Estimates, from a fitted model

# ML-estimated lattice thermal conductivity [W m⁻¹ K⁻¹]; ML-estimated thermal conductivity k [W/(m K)]; ML-estimated melting temperature T_m [K]; ML-estimated bulk modulus [GPa]; ML-estimated volume per atom [Å³]
Ba₃InSb₃ (P2₁/c): 0.71 0.80 1352 30.1 38.4
SnP7Au3: 3.7 3.07 1093 94 19.34
Ag₃As₇Sn: 0.9 0.96 844 62 22.3
Ga₂Se₄Sr: 1.6 1.43 1290 34.5 26.8
Bi₂EuMgZn: 1.4 1.78 1072 36.7 29.3
CdInKS₃: 1.9 1.61 1134 28.1 26.9
Al3Os: 5.5 10.2 1753 145 15.64
Cu2Ga0.1Si0.9Se3: 1.9 1.53 1096 56 21.0
Ba₂GdO₆Re: 3.6 2.72 2225 145 14.96
TmCrSb: 5.1 3.18 1752 73 21.9
As₆KPZn₁₀: 1.2 1.43 1272 57 20.5
La0.546Ce0.364Fe4Sb11.97: 1.4 1.75 1223 89 22.4
NMg2Sb2: 3.0 10.8 1051 51 21.0
SrZn₁.₉Mn₀.₁Sb₂: 1.6 1.79 1186 47.7 26.6
Pt₀.₉₉Rh₀.₀₁As₂: 19 14.8 1613 214 17.66
CrAs₀.₂Sb₀.₈: 4.9 6.4 1339 87 18.80
NbRuSb₆: 2.4 3.99 1315 99 23.4
Al₂As₆Ba₅: 1.0 0.98 1563 39.4 31.2
AlCo₂Mo: 19 22.8 1818 217 12.63
Sb6PdNi: 2.1 12.7 906 85 23.9
MoPdSn (F4̄3m): 3.6 4.24 1397 157 17.74
KRbS₂Zn: 1.3 1.29 1152 26.3 27.4
Tl₉Dy₀.₁₅Tb₀.₈₅Te₆: 0.37 0.422 954 30.0 32.1